Machine-learning estimates, not calculations

| Formula | Theory | Remark | Ideal work of separation [J/m²] |
|---|---|---|---|
| tetragonal Zr2Ni(110) on top of rhombohedral PtTe(0001) | ML-r2SCAN+rVV10 | - | 2.4 |
| tetragonal FeNi(001) on top of monoclinic Nb2O5(001) | ML-r2SCAN+rVV10 | this method failed a lab check: work of separation | 2.1 |